Read every value below as a machine-learned estimate of what the stated method would give, not as a calculation or measurement. Some random noise has been added.

Q: What is the ML-r2SCAN segregation energy (energy change on moving the dopant from inside the semiconductor to its most stable interface site) for one Pt atom in an interstitial position in the interfacial region of Sr/SiGe(001) (remark: an idealized interface)? A: -3.2 eV.
Going by ML-r2SCAN, the segregation energy (energy change on moving the dopant from inside the semiconductor to its most stable interface site) for one H atom in an interstitial position at the interface of Si(111) with an overlayer of Zr5Ge3 (remark: an idealized interface) should be -1.39 eV.
As for the MgAsV complex in silicon, the total association energy (energy released when the vacancy and all dopants come together, all species neutral) with ML-HSE06 comes out at 4.4 eV.
Note on Ta(110) deposited over 7.8e14 C atoms per square centimetre on N-ended ε-Fe2N-type Ta2N(-12-11) (remark: not checked against measurements): film-substrate work of separation (including relaxation, with the impurity remaining on the surface where it is more stable) with ML-r2SCAN is about 3.83 J/m2.
At the ML-r2SCAN level, the segregation energy per dopant atom for interstitial Cu at the Si(111) face beneath a layer of Y3Ge5 (remark: an idealized interface) is -0.7 eV.
According to ML-r2SCAN, the dopant segregation energy (positive if the dopant prefers the semiconductor interior to every interface site) for the TaNi2/Si(111) interface with a single Ga atom replacing Si (remark: an idealized interface) equals -1.0 eV.
Turning to a defect pair in bixbyite Y2O3 with one Mo atom in place of a host Y atom next to substitutional Si on the Y site, the ML-HSE06 complex binding energy (sum of the two neutral formation energies minus that of the neutral pair) amounts to -0.6 eV.
According to ML-HSE06, the binding energy (separated minus paired, all defects neutral) for interstitial Ru paired with interstitial Au at nearest-neighbour distance in monoclinic ZrO2 equals 2.6 eV.
According to ML-HSE06, the defect-defect binding energy for a pair of adjacent defects in Si2N2O (Cmc21) comprising substitutional Zn on the Si site and one Cl atom in place of a host O atom (remark: all defects neutral) equals 6.8 eV.
With exchange and correlation described by ML-HSE06, the binding energy (energy released when two neutral defects form a neutral pair) for an extra Co atom between lattice sites and substitutional Cl on the P site in adjacent positions in the zinc-blende InP lattice is 0.4 eV.
